Rough figures, taken from calculations and perturbed at random

Magnesium incorporated on the silicon sublattice adjacent to magnesium incorporated on the silicon sublattice (Mg_Si–Mg_Si) in alpha-quartz silicon(IV) oxide was studied in approximate hybrid DFT (HSE06) (remark: Mg_Si–Mg_Si(-3) may not be converged; Mg_Si–Mg_Si can rearrange into a lower defect), where its transition level above valence band (-2/-3) equals 4.86 eV.

Within approximate hybrid DFT (HSE06), tungsten incorporated on the hafnium sublattice adjacent to scandium incorporated on the hafnium sublattice (W_Hf–Sc_Hf) in hafnium zirconate [Pc] (an ordered alloy) (remark: some electrons of Sc_Hf–W_Hf(-4) may be the host's own) is found to have a transition level above valence band (-2/-4) of 5.35 eV.

Hafnium incorporated on the aluminum sublattice adjacent to chlorine incorporated on the oxygen sublattice (Hf_Al–Cl_O) in α-aluminum(III) oxide was studied in approximate hybrid DFT (HSE06) (remark: the host may rearrange around Cl_O–Hf_Al(-2); the host may rearrange around Cl_O–Hf_Al(-3); some electrons of Cl_O–Hf_Al(-3) may be the host's own; a lower state of Cl_O–Hf_Al(-3) may be missing), where its transition level above valence band (-2/-3) equals 7.64 eV.

Cu on Ga's site next to a vacancy of As in zinc-blende GaAs [F-43m] was studied in approximate hybrid DFT (HSE06) (remark: the host may rearrange around Cu_Ga–v_As(-3)), where its transition level above valence band (-1/-3) equals 0.96 eV.